Surrogate-model predictions

We ran estimated r2SCAN+rVV10 on Fm-3m ZrC(100) on P63mc CdS(10-10) (remark: this method failed a lab check: work of separation) and found that its work of separation (WoS) is 0.9 J/m2.

When P-3m1 Ge2Sb2Te5(0001) on Fm-3m MgO(100) is calculated with estimated r2SCAN+rVV10, the work of separation (WoS) is 0.3 J/m2.

When a Ta2C(01-11) (P-3m1)/Mo3B2(100) (P4/mbm) stack is calculated with estimated r2SCAN+rVV10, the work of separation (WoS) is 4.4 J/m2.

When a Zn3Mo2O9(10-2) (P21/m)/Ba2ZnSb2(010) (Ibam) stack is calculated with estimated r2SCAN+rVV10, the work of separation (WoS) is 0.9 J/m2.

When Pmmn TaNi3(010) on Fm-3m ScSe(100) is calculated with estimated r2SCAN+rVV10, the work of separation (WoS) is 2.6 J/m2.

We ran estimated r2SCAN+rVV10 on a Tb(0001) (P63/mmc)/RbBr(100) (Fm-3m) stack (remark: this method failed a lab check: work of separation) and found that its work of separation (WoS) is 0.3 J/m2.

When the Ag(111)/MoN(0001) interface is calculated with estimated r2SCAN+rVV10 (remark: this method has passed no lab check, and failed one on pairs that react), the interfacial cleavage energy is 1.8 J/m2.

When Al(001) on TiAl-ended Ti3AlC(001) (antiperovskite structure) is calculated with estimated r2SCAN+rVV10 (remark: this method has passed no lab check, and failed one on pairs that react), the interfacial cleavage energy is 2.5 J/m2.

We ran estimated r2SCAN+rVV10 on the Co(0001)/ZnGa2O4(001) interface (remark: this method failed a lab check: a work of adhesion's change between two substrates) and found that its interfacial cleavage energy is 1.4 J/m2.

We ran estimated r2SCAN+rVV10 on Im-3m Nb(100) on F-43m NdPdBi(110) (remark: this method failed a lab check: work of separation) and found that its work of separation (WoS) is 2.6 J/m2.

We ran estimated r2SCAN+rVV10 on a TiAl(110) (P4/mmm)/Si(110) (Fd-3m) stack (remark: this method failed a lab check: work of separation) and found that its work of separation (WoS) is 2.8 J/m2.

We ran estimated r2SCAN+rVV10 on a BAs(111)B (F-43m)/BeS(111)B (F-43m) stack and found that its work of separation (WoS) is 1.7 J/m2.

We ran estimated r2SCAN+rVV10 on the Zr(0001)/corundum-structured In2O3(01−12) interface (remark: this method failed a lab check: a work of adhesion's change between two substrates) and found that its interfacial cleavage energy is 4.6 J/m2.

We ran estimated r2SCAN+rVV10 on a Mo2N(001) (I41/amd)/Pd(111) (Fm-3m) stack and found that its work of separation (WoS) is 3.9 J/m2.

We ran estimated r2SCAN+rVV10 on a TiB(001) (Pnma)/ScNiSb(100) (F-43m) stack (remark: this method failed a lab check: work of separation) and found that its work of separation (WoS) is 3.6 J/m2.

When the Pb(111)/MoN-terminated MoN(11−20) interface is calculated with estimated r2SCAN+rVV10 (remark: this method has passed no lab check, and failed one on pairs that react), the interfacial cleavage energy is 1.7 J/m2.